Machine-learning estimates, not calculations

formula	symmetry	case	method	remark	result
3C-GaP	-	Te on P's site next to interstitial C	estimated HSE06	-	binding energy with pair and constituents neutral 1.4 eV
rock-salt MgO	-	As on the O site paired with a O vacancy in charge state -1	ML-estimated r2SCAN	-	migration barrier 4.8 eV
monoclinic ZrO2	-	nearest-neighbour configuration of Si occupying one Zr site and substitutional Na on the Zr site	ML-HSE06	-	binding energy (positive if they attract) (Na_Zr(+1) + Si_Zr(0) → Na_Zr–Si_Zr(+1)) 1.3 eV
polar orthorhombic HfO2	-	Al_Hf-Sn_Hf complex	estimated HSE06	shallow levels aren't counted	location of ε(-1/-3) above the valence band edge 4.68 eV
ZrSiO4	-	Ti in interstitial configuration with charge +3, zircon-type	ML-predicted r2SCAN	-	hopping barrier for long-range diffusion 0.53 eV
wurtzite GaN	-	Ca on Ga's site next to Sr on Ga's site	ML-HSE06	shallow levels aren't counted	+1/0 thermodynamic level (from VBM) 0.4 eV
wurtzite AlN	-	complex of substitutional arsenic on the nitrogen sublattice and a magnesium atom occupying an aluminum site	surrogate HSE06	-	complex binding energy for total charge -1 -0.12 eV
bulk 2H-MoS2	-	Mn on Mo's site next to interstitial Mn	ML-HSE06	shallow levels aren't counted	transition level above valence band (+2/+1) 0.27 eV
WS2	P63/mmc	Sb on interstitial sites, q = +1, bulk 2H	ML-estimated r2SCAN	-	migration enthalpy 1.14 eV
β-Si3N4	P63/m	Ti_Si substitution paired with an extra, interstitial Mn atom	estimated HSE06	-	pair binding energy (Ti_Si(-1) + Mn_i(-1) → Ti_Si–Mn_i(-2)) 0.61 eV
4H-SiC	-	interstitial Cu next to the Fe_C substitutional defect	ML-estimated HSE06	-	charge-neutral pair binding energy 2.11 eV
InGaZnO4	P2/m	O interstitial beside Sb replacing a Ga atom, an ordered alloy	surrogate HSE06	-	defect-pair binding energy for Sb_Ga(+2) + O_i(0) → Sb_Ga–O_i(+2) -0.23 eV
bulk hexagonal BN	-	one Cu atom in an interstitial position in the first coordination shell of Y at a site normally held by B	ML-predicted HSE06	shallow levels aren't counted	ε(0/-1) referenced to the valence band edge 4.46 eV
diamond	-	Sc substituting for C next to the H_i defect	estimated HSE06	-	reaction energy gain for Sc_C(-1) + H_i(0) → Sc_C–H_i(-1) 0.33 eV
quartz-type GeO2	-	1NN complex of one Cu atom in an interstitial position with a vacancy on the O sublattice	ML-HSE06	-	binding energy of the -1 complex 0.84 eV
low quartz (SiO2)	-	extra, interstitial Si atom beside a Hf_Si substitution	ML-predicted HSE06	-	binding energy (positive if they attract) (between neutral defects) 0.93 eV